All values below are estimates from a machine-learned model of what the named method would give, not calculations or measurements. Some random noise has been added.

Method: ML-HSE; property: binding energy (positive if they attract) (between neutral defects); structure: Fe on Ga's site next to Sb on N's site in wurtzite GaN (P63mc); value: about 2.2 eV.
Within ML-HSE, the pair binding energy (energy of the isolated neutral defects minus that of the neutral pair) for the nearest-neighbour pair of an extra boron atom on the monolayer and the beryllium-on-W substitution in ML WS2 comes to 4.5 eV.
[ML-HSE] The pair binding energy (positive if bound) for neutral defects for the cobalt-vacancy pair (Co_{i}–V_{Zn}) in zinc selenide is about 3.9 eV.
When the ruthenium–carbon complex (Ru_i–C_O) in Cu2O (Pn-3m) is treated with ML-HSE, the binding energy (positive if they attract) (between neutral defects) is 3.1 eV.
Our ML-HSE estimate of the binding energy for neutral pair from neutral constituents (energy released on pairing) for Ni_Mo–P_S in molybdenite (MoS₂) (P6₃/mmc) is 1.0 eV.
We consider the Zn–vacancy pair in cubic diamond (C), for which the ML-HSE pair binding energy for neutral pair from neutral constituents (positive means attraction) is 7.0 eV.
Note that the ML-HSE pairing energy (energy released on pairing) for neutral defects for Cd on La's site next to Li on La's site in hexagonal La2O3 (P-3m1) is 0.3 eV.
With exchange and correlation described by ML-HSE, the binding energy (positive if they attract) (between neutral defects) for Br on Se's site next to Sn on W's site in 2H-WSe2 (P63/mmc) is 1.57 eV.
The ML-HSE result for the complex binding energy (neutral pair from neutral constituents, positive = bound) of Ta on Zr's site next to interstitial Pd in monoclinic ZrO2 (P21/c) is 0.5 eV.
